an ML model of the study of adsorption in HSE06+D4 (starting from r2SCAN+rVV10's structures) gives the (211) surface of LiCo4Al3 in Im-3m an energy of adsorption of oxygen from D4-corrected HSE06 of -1.35 eV.
ML-RPBE predicts that an Os3Mo3Ag3Be3Mn(001) slab in Fddd has a ΔE_Cl (RPBE) of -0.70 eV.